# Approximate values from a learned model for possibly hypothetical materials (not simulated directly)

* Cu2ZnSnSeS3 [P1, no. 1], point defect Ga_Sn, in the growth regime where the defect forms most readily: ML-r²SCAN with HSE06 band edges (remark: further charges may be stable) formation energy ΔEf with the Fermi level at the center of the bandgap 0.31 eV
* Sc2Ir6C [Fm-3m, no. 225]: ML-DFT-r2SCAN estimated bandgap 0.00 eV
* Y2Fe17C3 [R-3m, no. 166], (10-14) surface plane: ML-DFT-PBEsol E_vac − EF 3.92 eV
* Mg2Pd7Y2 [P4_2/mmc, no. 131]: ML-DFT-r2SCAN plasma frequency 3.84 eV
* CaLu3SnI15 [P-3m1, no. 164]: ML-r²SCAN+rVV10 bulk modulus K 12.4 GPa
* a-C36H36B28 (ρ = 2.213 g/cm³): ML-r²SCAN+rVV10 (remark: a learned potential made the glass) per-atom formation energy 0.25 eV atom⁻¹
* Ti9Hg2C6H4 [P-31m, no. 162]: ML-DFT-PBEsol heat of formation -0.75 eV atom⁻¹
* film of FeB (001) [Pnma] on Ag (100) [Fm-3m]: ML-r²SCAN+rVV10 (remark: this method failed a lab check) separation work 2.41 J m-2
* SnCoSeSF [C2/m]: ML-HSE06+D3 low-frequency dielectric constant 25.0
* Pt (001)/Li2SiO3 (100) stack: ML-r²SCAN+rVV10 with HSE06 band edges Ec − EF at the interface 3.98 eV
* P-4m2 InGaSb2(100) [zincblende (110)] on C2/m HgCdO2(100): ML-r²SCAN+rVV10 (remark: this method failed a lab check) separation work 0.80 J m-2
* MgAl2I8 [C2/m]: ML-r²SCAN+rVV10 (remark: without LO-TO splitting) maximum zone-center phonon frequency (no LO-TO splitting) 380 cm-1
* LaPdPt2 [R-3m, no. 166], (01-18) surface plane: an ML model of the study of adsorption in HSE06 (starting from r²SCAN's structures) HSE06 adsorption energy of CH3 0.30 eV
* amorphous Si47Al28La25 oxynitride with 36% N: ML-r²SCAN with HSE06's shift (remark: a learned potential made the glass; this method failed a lab check) estimated Tauc optical gap 4.69 eV
* Au2CoPtTa4 [Amm2]: ML-DFT-r2SCAN shear modulus 75 GPa
* ScGa2 [I4_1/amd, no. 141], (114) surface plane: ML-DFT-r2SCAN E_vac − EF 4.18 eV
* C12H13N5O2 [P-1, no. 2], (01-1) surface plane: ML-r²SCAN+rVV10 ionization potential 5.42 eV
* a-Sb29Ga3Si3Se65: ML-r²SCAN+D3 (remark: a learned potential made the glass) estimated band gap (tail states excluded) 1.35 eV
* AlGaN2 (10-10)/RhO2 interface: ML-r²SCAN with HSE06 band edges (remark: this method failed a lab check) Ec − EF at the interface 2.56 eV
* 1L-α-In2Se3 (octahedral In down) supported on Ag (110): ML-r²SCAN+rVV10 with HSE06 band edges (remark: this method failed a lab check) Ec − EF at the interface -0.57 eV
* RhIr2Pt6 [Fmmm]: ML-DFT-r2SCAN shear modulus 102 GPa
* Mg(0001) on IrO2(100) (rutile structure): ML-r²SCAN+rVV10 (remark: this method failed a lab check) ideal work of separation (W_sep) 4.50 J m-2
* N-terminated diamond (001)/Zr2Rh interface: ML-r²SCAN with HSE06 band edges (remark: this method failed a lab check) Ec − EF at the interface 3.59 eV
* Hf3TiPo2 [Pmma, no. 51]: ML-DFT-r2SCAN plasma frequency 2.26 eV